# Estimates from a network trained on simulations

ML-RPBE run on Al2Cr3P3Rh7 (P-1), (-111) surface finished: S adsorption energy (RPBE) = -1.65 eV
ML-r²SCAN run on La9GaGe3S21 (P-4) finished: mh* = 1.92 m_0
ML-HSE06 run on Cu2Ga2Ge15N28Na4Sc4 (Pc, monoclinic) finished: predicted electronic band gap = 2.46 eV
ML-r²SCAN run on Cr in Ag at 400 K finished: free energy of solute segregation to grain boundaries = -0.04 eV
ML-r²SCAN run on Al3Ru on amorphous HfO2 (remark: a learned potential made the glass) finished: unrelaxed work of adhesion = 2.07 J/m²
ML-r²SCAN run on Al6Au3GeMg6Ru5 (Ibam, orthorhombic) finished: plasma frequency = 3.24 eV
ML-r²SCAN run on crystalline MoAlC2/Al2O3 gate stack (remark: a learned potential made the glass; this method failed a lab check) finished: effective metal work function = 3.76 eV
ML-r²SCAN run on CaCu2P2 (I4/mmm, tetragonal) finished: ρ(300 K) = 27.4 μΩ·cm
ML-r²SCAN run on InGa3Se6 (R3) finished: E_f = -0.60 eV/atom
ML-r2SCAN+rVV10 run on stack of two Na2Pt(OH)6 monolayers (remark: this method failed a lab check) finished: work of separation = 0.620 J/m²
ML-PBEsol run on Si4Sr3Zn2 (C2/m, monoclinic) finished: ρ(300 K) = 53 μΩ·cm
ML-r2SCAN+rVV10 run on CsAc2GeSbTeO6 (Pbcm) finished: K0 = 49.1 GPa